Machine-learning estimates, not calculations

zinc-blende SiGe, Si vacancy next to interstitial K, an ordered alloy / ML-estimated HSE06 (remark: shallow levels aren't counted) / thermodynamic -1/-2 level above the valence band 0.71 eV
monoclinic HfO2, N substituting for O directly beside substitutional P on the O site / surrogate HSE06 (remark: shallow levels aren't counted) / position of the +6/+4 level above the VBM 1.4 eV
silicon, Pd_Si-S_Si pair / ML-estimated HSE06 (remark: shallow levels aren't counted) / ε(+2/+1) above the valence band maximum 0.24 eV
zinc-blende SiC, Ge occupying one Si site immediately neighbouring B occupying one Si site / ML-predicted HSE06 (remark: shallow levels aren't counted) / 0/-1 level, VBM-referenced 0.4 eV
bixbyite Sc2O3, calcium atom occupying a scandium site next to substitutional fluorine on the oxygen sublattice / estimated HSE06 (remark: shallow levels aren't counted) / energy of the +1/0 transition above the valence band top 0.41 eV
C in Fd-3m, Be at a C site next to a Na_i interstitial / ML-estimated HSE06 (remark: shallow levels aren't counted) / (0/-1) level measured from the valence band maximum 1.44 eV
α-Al2O3, interstitial Mn and one Br atom in place of a host O atom side by side / estimated HSE06 (remark: shallow levels aren't counted) / ε(+5/+4) referenced to the valence band edge 0.39 eV
2H-MoS2 in P63/mmc, P on Mo's site next to interstitial vanadium (V, which isn't a vacancy) / surrogate HSE06 (remark: shallow levels aren't counted) / (+/0) defect level above the top of the valence band 1.23 eV
cubic Y2O3 in Ia-3, substitutional Sn on the Y site directly beside the F-on-O substitution / ML-HSE06 (remark: shallow levels aren't counted) / -3/-4 ionization level above the VBM 5.61 eV
bulk 2H-WSe2, In on W's site next to interstitial F / ML-predicted HSE06 (remark: shallow levels aren't counted) / transition level above valence band (-1/-2) 0.62 eV
monoclinic ZrO2, F_O-In_Zr pair / estimated HSE06 (remark: shallow levels aren't counted) / 0/-2 charge-state transition energy above the VBM 5.01 eV
zircon-type ZrSiO4, Be_Si substitutional defect immediately neighbouring the Ga_Si substitutional defect / ML-HSE06 (remark: shallow levels aren't counted) / position of the -2/-3 level above the VBM 2.15 eV
hexagonal BN, Ca-on-B substitution immediately neighbouring one Si atom in place of a host B atom / ML-HSE06 (remark: shallow levels aren't counted) / +1/0 charge-state transition energy above the VBM 1.37 eV
wurtzite AlN, C_Al-O_N complex / estimated HSE06 (remark: shallow levels aren't counted) / thermodynamic charge transition level (+2/+1) from the valence band 3.16 eV
tetragonal SrTiO3, vacancy on the Ti sublattice and Cu at a site normally held by Sr side by side / ML-estimated HSE06 (remark: shallow levels aren't counted) / +1/0 charge-state transition energy above the VBM 0.63 eV
β-Ga2O3, Se on O's site next to interstitial O / estimated HSE06 (remark: shallow levels aren't counted) / position of the +2/0 level above the VBM 1.95 eV
rutile SnO2 in P42/mnm, one Mg atom in place of a host Sn atom adjacent to the O vacancy / ML-predicted HSE06 (remark: shallow levels aren't counted) / +1/0 thermodynamic level (from VBM) 0.57 eV
HfZrO4 in Pc, Ca_Hf substitution paired with substitutional Y on the Hf sublattice, an ordered alloy / surrogate HSE06 (remark: shallow levels aren't counted) / +1/0 ionization level above the VBM 0.63 eV
α-quartz SiO2, Br on O's site next to S on O's site / ML-predicted HSE06 (remark: shallow levels aren't counted) / ε(+1/-1) referenced to the valence band edge 5.53 eV
zinc-blende CdTe, O_Te substitution next to a N atom at an interstitial site / estimated HSE06 (remark: shallow levels aren't counted) / thermodynamic +2/+1 level above the valence band 0.06 eV
zinc-blende InP, 1NN complex of C at a site normally held by P with Sb on the In sublattice / ML-HSE06 (remark: shallow levels aren't counted) / transition level above valence band (+1/0) 1.16 eV
zinc-blende GaAs in F-43m, one Li atom in an interstitial position immediately neighbouring a single Ti atom replacing Ga / ML-predicted HSE06 (remark: shallow levels aren't counted) / transition level for +2/+1 relative to the VBM 0.34 eV
wurtzite BeO in P63mc, Fe on the Be site paired with Sc on the Be site / surrogate HSE06 (remark: shallow levels aren't counted) / energy of the +1/0 transition above the valence band top 6.51 eV
α-GaN, Mn on Ga's site next to Te on N's site / surrogate HSE06 (remark: shallow levels aren't counted) / +1/0 level, VBM-referenced 1.56 eV
diamond-cubic Ge in Fd-3m, Au on Ge's site next to interstitial F / estimated HSE06 (remark: shallow levels aren't counted) / thermodynamic charge transition level (+1/0) from the valence band 0.02 eV
tungstenite (WS2) in P63/mmc, Mo on the W sublattice in the first coordination shell of the Cr_i defect / surrogate HSE06 (remark: shallow levels aren't counted) / transition level above valence band (+2/+1) 0.58 eV
quartz-type GeO2, nearest-neighbor pair of a Zr_Ge substitution and Ca on the Ge site / estimated HSE06 (remark: shallow levels aren't counted) / E(+1/0) − E_VBM 0.86 eV
rutile TiO2, first-neighbour pair formed by In on the Ti sublattice and the S_O substitutional defect / ML-HSE06 (remark: shallow levels aren't counted) / transition level above valence band (+3/+1) 1.36 eV
orthorhombic Si2N2O, Be at a site normally held by Si directly beside an interstitial C atom / ML-estimated HSE06 (remark: shallow levels aren't counted) / ε(-2/-4) − E_V 5.72 eV
zinc-blende ZnS, As_S-C_S pair / estimated HSE06 (remark: shallow levels aren't counted) / E(+1/0) − E_VBM 0.93 eV
rock-salt MgO, nearest-neighbor pair of a C interstitial and Ti on the Mg site / ML-HSE06 (remark: shallow levels aren't counted) / thermodynamic -1/-2 level above the valence band 5.99 eV
cubic CaF2, Sr occupying one Ca site in the first coordination shell of the V_F defect / ML-estimated HSE06 (remark: shallow levels aren't counted) / ε(0/-1) above the valence band maximum 8.47 eV